Crystal & Theory & Remark & Work of separation W_sep [J/m^2] \\
\hline
CaWO4(001)/Cr(110) interface & ML-r²SCAN+rVV10 & this method failed a lab check & 1.52 \\
ZrSi(111)/Ta(110) interface & ML-r²SCAN+rVV10 & this method failed a lab check & 3.96 \\
rutile-structured TiO2(110)/Pb(111) interface & ML-r²SCAN+rVV10 & this method failed a lab check & 0.79 \\
PdSi(011)/Mo(110) interface & ML-r²SCAN+rVV10 & this method failed a lab check & 3.78 \\
NiAl(110) on Nb-ended NbB2(0001) (aluminium diboride structure) & ML-r²SCAN+rVV10 & this method failed a lab check & 4.38 \\
baddeleyite-structured HfO2(001)/Al3Sc(111) interface & ML-r²SCAN+rVV10 & this method failed a lab check & 1.46 \\
ZnF2(100)/Ir(111) interface & ML-r²SCAN+rVV10 & this method failed a lab check & 0.68 \\
MgGa2O4(001)/Cu(111) interface & ML-r²SCAN+rVV10 & this method failed a lab check & 0.85 \\
YOF(0001)/Pd(001) interface & ML-r²SCAN+rVV10 & this method failed a lab check & 0.61 \\
LiAlO2(100)/Pd(111) interface & ML-r²SCAN+rVV10 & this method failed a lab check & 0.72 \\
ZnWO4(010)/Ir(001) interface & ML-r²SCAN+rVV10 & this method failed a lab check & 1.15 \\
Bi(0001) on O-ended PtCoO2(0001) (delafossite structure) & ML-r²SCAN+rVV10 & this method failed a lab check & 1.55 \\